Machine-learning estimates, not calculations

At the surrogate HSE06 level, the Y_Hf-Li_i pair in monoclinic HfO2 (remark: shallow levels aren't counted) shows a +1/0 level relative to the VBM of 0.28 eV.
According to surrogate r2SCAN, diffusing N interstitials in the +1 charge state in Al2O3 (corundum) has an activation energy for migration of 2.7 eV.
At the ML-predicted HSE06 level, one Co atom in an interstitial position immediately neighbouring the Fe_In substitutional defect in bixbyite In2O3 (remark: shallow levels aren't counted) shows a +2/+1 ionization level above the VBM of 1.64 eV.
At the ML-estimated HSE06 level, the first-neighbour pair formed by Ga occupying one As site and Sb at a site normally held by Ga in zinc-blende GaAs shows a binding energy (attraction positive) for Ga_As(-2) + Sb_Ga(+2) → Ga_As–Sb_Ga(0) of 1.84 eV.
At the ML-estimated HSE06 level, Ge on C's site next to Sr on C's site in 4H-SiC (remark: shallow levels aren't counted) shows a transition level above valence band (+2/+1) of 1.01 eV.
At the ML-estimated HSE06 level, Cu in place of one Ga atom paired with substitutional O on the Ga sublattice in β-Ga2O3 shows a complex binding energy for total charge -1 of 1.15 eV.
According to ML-HSE06, the Nb_La-Si_La complex in hexagonal La2O3 (remark: shallow levels aren't counted) has a ε(+1/-1) − E_V of 4.62 eV.
According to ML-predicted hybrid DFT (HSE06), vanadium (V, which isn't a vacancy) on Si's site next to interstitial O in diamond cubic Si (Fd-3m) has a binding energy (vanadium_{Si}′ + O_{i}^{×} → (vanadium_{Si}-O_{i})′, > 0 is attractive) of 0.38 eV.
According to ML-predicted HSE06, a complex of B at a Si site and O substituting for Si in alpha-quartz SiO2 has a binding energy associated with B_Si(-1) + O_Si(0) → B_Si–O_Si(-1) of 0.81 eV.
According to ML-r2SCAN, Ta_Ga + V_Ga complex with charge -1 in wurtzite GaN has a diffusion barrier of 2.72 eV.
At the ML-predicted HSE06 level, As(i), q = +3 in wurtzite AlN shows an energy barrier for diffusion (excluding formation) of 1.58 eV.